Formula	Symmetry	System	Functional	Remark	Result
orthorhombic Ge₆N₂Zn	P2₁2₁2	-	ML-r2SCAN	-	D(EF) 0.0360 per eV per atom
a-N₃₁Zr₆₉	-	-	ML-r2SCAN	a learned potential made the glass	average coordination number 10.6
Sc(OH3)B3H8	Cc	-	ML-r2SCAN+rVV10 and r2SCAN	-	highest infrared-active longitudinal optical mode frequency 2898 1/cm
Pd3Pt2S8	P-3m1	Mn on Pd's site, in the growth that favours it most	ML-r2SCAN+rVV10 with HSE06 band edges	further charges may be stable	formation energy at the VBM for charge state 0 0.46 eV
tetragonal Ga₆OSn	P4/mmm	-	ML-r2SCAN	-	fraction of incident sunlight absorbed by an opaque specimen 16.8 %
orthorhombic KO₂Sr	Cmcm	-	ML-r2SCAN shifted to the HSE06 gap	-	direct absorption onset at α = 10 μm⁻¹ 4.54 eV
rhombohedral Cs₂NiNp₃O₁₂	R3̄m	-	ML-r2SCAN + spin-orbit coupling	-	SOC-induced valence-band spin splitting 0.00 meV
tetragonal Ag₂InO₄Y	P4mm	-	ML-HSE06	-	electronic polarizability volume 16.5 Å³ per formula unit